Crystal; Method; Remark; Work of separation (WoS) [J m-2]
Co(0001)/CrB-type TaB(111); ML-r2SCAN+rVV10; this method failed a lab check; 4.67